Predictions of a model fitted to DFT for possibly hypothetical materials (not calculations).

| crystal | space group | system | functional | remark | result |
|---|---|---|---|---|---|
| CsRb5BaSi8O20 | Pm | - | ML-r²SCAN | - | shear modulus G 19.4 GPa |
| Ca2P2O7·2H2O | P-1 | neutral Ca vacancy, Ca-rich | ML-r²SCAN | - | ΔEf 11.35 eV |
| monoclinic Ni2PSiTe3S | P2/m, #10 | neutral S-site vacancy, S-rich growth conditions | ML-r²SCAN | - | ΔEf 2.51 eV |
| crystalline La3AlN4 on a-ZrO2 | - | - | ML-r²SCAN | a learned potential made the glass | rigid work of separation 2.73 J/m2 |
| triclinic Hf3Zr2Co6Cu2Rh8 | P1, #1 | - | ML-r2SCAN, from the Fermi surface | - | average plasma frequency 2.84 eV |
| a-SiScOx (Si:Sc = 90:10) | - | - | ML-r²SCAN | a learned potential made the glass | estimated band gap Eg including band-tail states 4.82 eV |
| hexagonal Mn3Co(0001) surface | P6_3/mmc, #194 | - | ML-r²SCAN | - | γ_surf 1.87 J/m2 |
| Fm-3m Mg2Sn(111) on Fm-3m Al(111) | - | - | ML-r2SCAN+rVV10 | this method failed a lab check | work of separation W_sep 1.00 J/m2 |
| tetragonal Y4Pd(110) surface | I4/mmm, #139 | - | ML-RPBE | - | DFT-RPBE CO adsorption energy -2.78 eV |
| Cr(100)/TiS3 monolayer | - | - | ML-r2SCAN+rVV10 | - | unrelaxed W_sep 6.44 J/m2 |
| GaSb/a-Ti0.9Al0.1O1.95 interface | - | - | ML-r2SCAN with hybrid band edges | a learned potential made the glass; this method failed a lab check | conduction band offset (barrier for electrons) 0.81 eV |
| tetragonal TaMoN(001)/cubic GaAs(110) | - | - | ML-r2SCAN+rVV10 with HSE06 band edges | this method failed a lab check | n-type barrier height 0.97 eV |
| a-Ge–Te–Se (14 at.% Ge, 6 at.% Te and 80 at.% Se) | - | - | ML-r2SCAN+rVV10 | a learned potential made the glass | Young's modulus 12.9 GPa |
| cubic BaMoO3(111)/cubic ZnS(110) | - | - | ML-r2SCAN+rVV10 with HSE06 band edges | this method failed a lab check | n-type barrier height 1.03 eV |
| Ag3(AsF6)Br2 | C2/m | at 300 K | ML-r²SCAN | - | kL (no isotope scattering) 0.47 W/(m·K) |
| triclinic SrCaSiSnPd3 | P1, #1 | - | ML-r²SCAN | - | enthalpy of formation -0.79 eV/atom |
| rhombohedral perovskite-structured LaAlO3(10−14)/Cd(0001) interface | - | - | ML-r2SCAN+rVV10 | this method failed a lab check | work of separation W_sep 0.63 J/m2 |
| orthorhombic CuSe2(010) grown on rhombohedral Al2O3(0001) | - | - | ML-r2SCAN+rVV10 | this method failed a lab check | work of separation W_sep 0.56 J/m2 |
| a-Ge–As–Sb (25 at.% Ge, 24 at.% As and 51 at.% Sb) | - | - | ML-r2SCAN+rVV10 | a learned potential made the glass | formation energy per atom (E_form) 0.13 eV/atom |
| La2Ni16Ga | R3m | - | ML-r²SCAN | - | estimated energy gap 0.00 eV |
| Mg2La on 4H-SiC(0001) | - | - | ML-r2SCAN with HSE06 band edges | this method failed a lab check | n-type barrier height 1.17 eV |
| rhombohedral lithium hexafluoroantimonate | R-3, #148 | substitutional Te impurity at the Sb site | ML-r2SCAN with HSE06 band edges | further charges may be stable | (+/0) CTL above the VBM 4.88 eV |
| Zn2GaAg10Te11 | P-3m1 | - | ML-r2SCAN+rVV10 | - | estimated energy gap 0.00 eV |
| monoclinic Li5BSi2O8 | C2/c, #15 | - | ML-r²SCAN | - | estimated energy gap 6.33 eV |
| tetragonal CaCuAuGa2 | I-4m2, #119 | - | ML-r²SCAN | - | bulk modulus B0 80 GPa |
| monoclinic MgSnSiO5(100) surface | C2/c, #15 | - | ML-r²SCAN | - | ionization energy 7.05 eV |
| BeSiSb2 | I-42d | - | ML-r2SCANh | - | enthalpy of formation -0.01 eV/atom |
| rhombohedral Y8Ni3BPd8Pt16 | R3m, #160 | - | ML-r²SCAN | - | average linear thermal expansion coefficient at room temperature 10.1 10⁻⁶/K |
| cubic ordered LaAl2.8In4.2Sb8 | F-43m, #216 | La and In on each other's sites, charge: 0 | ML-r2SCAN+rVV10 | - | site-exchange energy for two neighboring atoms 2.07 eV |
| triclinic Na2HfCu4RuO7 | P-1, #2 | - | ML-r2SCAN, quasi-harmonic to first order | - | direction-averaged linear expansion coefficient αL(300 K) computed with the r2SCAN functional 7.6 10⁻⁶/K |
| monoclinic Na2Hg3H24C9N10O10 | P2_1/c, #14 | Na and C on each other's sites, charge: 0 | ML-r²SCAN | - | site-exchange energy for two neighboring atoms 2.52 eV |
| Al3Os on a-ZrO2 | - | - | ML-r²SCAN | a learned potential made the glass; this method failed a lab check | effective workfunction Φ_eff 3.66 eV |